{"compound": "amorphous SiO2–HfO2 dielectric stack incorporating a layer of Pm–Nb–O with cation fractions of 75% Pm and 25% Nb", "method": "ML-r2SCAN", "remark": "a learned potential made the glass; this method failed a lab check; the HfO2 is largely crystalline", "Vt shift [V]": -0.404}
{"compound": "La2RuPt4B4", "space_group": "P4mm", "method": "ML-r2SCAN, quasi-harmonic to first order", "mean linear thermal expansion coefficient at 300 K from r2SCAN [ppm/°C]": 8.3}